Machine-learning estimates for real and hypothetical materials (not calculations).

[ML-HSE06 + spin-orbit coupling] MgSe0.125Te0.875/Hg0.5Cd0.5Se0.1875Te0.8125 on Hg0.4375Cd0.5625Te(001) (remark: this method failed a lab check): hole barrier from the first layer into the second = -0.80 eV
[ML-r²SCAN+rVV10 with HSE06 band edges] Fm-3m PbTe(111) on P21/c La2SiO5(100): valence offset (film less substrate) = 2.85 eV
[ML-r²SCAN] cubic V3Co4Be7Si (space group Fm-3m, No. 225), (111) surface plane: work function = 4.50 eV
[ML-HSE] ScCr2S4 (space group Imma): predicted band gap = 0.25 eV